# A fitted model's guesses for known or invented materials (not first-principles results)

When a (01-12)-oriented Mg2Zn2Ga2RhAu6 surface [R-3] is calculated with ML-RPBE, the adsorption energy of CO by RPBE is -1.0 eV.
We ran ML-r2SCAN meta-GGA on PrY2Cr2 [I4/mmm] and found that its shear modulus is 25 GPa.
When the Zn (10-10)–1L-α-In2Se3 (octahedral In down) interface is calculated with ML-r2SCAN+rVV10, the unrelaxed work of separation is 0.5 J/m².
When bilayer GeCoTe2 is calculated with ML-r2SCAN+rVV10 (remark: this method failed a lab check), the work of separation is 0.43 J/m².
We ran ML-r2SCAN+rVV10 with HSE06 band edges on a β-MoTe2 (001)/Ag3PS4 (100) Schottky contact (remark: this method failed a lab check) and found that its electron barrier is 1.5 eV.
When the Cu (100)–1L-PdSe2 interface is calculated with ML-r2SCAN+rVV10, the unrelaxed work of separation is 2.0 J/m².
When B26Fe66Mo8 metallic glass is calculated with ML-r2SCAN meta-GGA (remark: a learned potential made the glass), the density is 7.5 g/cm³.
When the Ge0.25Sn0.75–Si heterointerface on Si(001) is calculated with ML-HSE06 with spin–orbit coupling (remark: this method failed a lab check), the electron barrier from the first layer into the second is -0.1 eV.
When a neutral missing O atom (v_O) in BaMg6Sc6Ti2O20 [R-3] (μ_O at the O-rich limit) is calculated with ML-r2SCAN+U, the formation energy is 6.6 eV.
We ran ML-r2SCAN+rVV10 on Gd3Y3Tm8P6S12 [P31m] and found that its formation energy is -2.2 eV per atom.
We ran an ML model of the study of a defect (r2SCAN, against HSE06's band edges, with one trapped carrier's self-interaction removed) on substitutional Nb on the B site (Nb_B) in TmBO3 [Pnma] (remark: further charges may be stable) and found that its defect's formation energy in mid-gap, under the growth that favours it is 2.4 eV.
When a (1 0 0)-oriented KTbAgCl5 surface [Pnma] is calculated with ML-r2SCAN meta-GGA (remark: 4f levels left out), the ionization energy is 6.3 eV.
When Ag4S3Br [Pmn2_1] is calculated with ML-r2SCAN meta-GGA, the formation energy is -0.1 eV per atom.
We ran ML-r2SCAN meta-GGA on a (10-14)-oriented Rh3O surface [R-3c] and found that its work function is 5.0 eV.
When Ho3Al2Sn4 [C2/m] is calculated with ML-r2SCAN meta-GGA, the plasma frequency is 3.4 eV.
When the ScGe/4H-SiC (000-1) contact is calculated with ML-r2SCAN meta-GGA, the interface energy is 1.7 J/m².
When AlCo2Mo6W3 [I4/mmm] is calculated with ML-r2SCAN meta-GGA, the estimated band gap is 0.0 eV.
When the GaSb–Al0.5625Ga0.4375As0.125P0.875 heterointerface on Al0.875Ga0.125Sb(110) is calculated with ML-HSE06 with spin–orbit coupling (remark: this method failed a lab check), the hole barrier from the first layer into the second is 0.7 eV.
We ran an ML model of a learned potential on a-Si0.96Al0.04OxNy (N/(N+O) = 0.12) and found that its density is 2.3 g/cm³.
We ran ML-r2SCAN+rVV10 on a-Ta0.58Nb0.16Ge0.13Bi0.13O2.305 (remark: a learned potential made the glass) and found that its density is 6.7 g/cm³.
We ran ML-r2SCAN meta-GGA on Ba3BeSe4 [Pmn2_1] and found that its hole mass is 1.0 m_e.
We ran ML-r2SCAN+rVV10 on a (0 1 1)-oriented MgAl2SiP4 surface [Cm] and found that its ionization energy is 5.5 eV.
When amorphous Si6S12Te82 is calculated with ML-r2SCAN+D3 (remark: a learned potential made the glass), the formation energy is 0.1 eV/atom.
We ran ML-HSE06 with spin-orbit coupling where it matters, over all directions on CsPuNbO6 [Imma] (carriers: electrons) and found that its electron effective mass is 2.5 electron masses.
We ran ML-HSE06 hybrid DFT on a (1 1 2)-oriented Mg4GeSi surface [P4/mmm] (from the bulk band edges) and found that its ionization energy is 3.7 eV.
When Si0.0625Ge0.9375/Si0.8125Ge0.1875 on Si0.03Ge0.97(110) is calculated with ML-HSE06 with spin–orbit coupling (remark: this method failed a lab check), the hole barrier from the first layer into the second is 0.4 eV.
We ran ML-r2SCAN with HSE06 band edges on the MgRh/CdZnTe2 (001) contact (remark: this method failed a lab check) and found that its electron barrier is 0.6 eV.
We ran ML-r2SCAN+rVV10 on a-Si0.26C0.56N0.18 (2.716 g/cc) (remark: a learned potential made the glass) and found that its Young's modulus is 260 GPa.
When a (3 1 0)-oriented GeTaTe4 surface [Cmc2_1] is calculated with ML-r2SCAN+rVV10, the work function is 4.7 eV.
When KLi2Bi [Pmmn] is calculated with ML-r2SCAN+rVV10, the bulk modulus is 17 GPa.
When a (0001)-oriented Rb2Mg(CO3)2 surface [R-3] (from the bulk band edges) is calculated with ML-r2SCAN meta-GGA, the ionization energy is 4.0 eV.
We ran ML-r2SCAN+rVV10 on RaHfS3 [I4/mcm] (temperature: 300) and found that its mean lattice thermal conductivity with one isotope of each element at 300 K by the Boltzmann equation in r2SCAN is 2.1 W/(m K).